Neural-network predictions for real and hypothetical materials

ML-DFT-r2SCAN gives CsK2AuO2 in #62 a highest longitudinal phonon frequency at gamma of 608 cm-1.
ML-r2SCAN+rVV10 gives AuInGa4Te8 in #111 a highest longitudinal phonon frequency at gamma of 229 cm-1.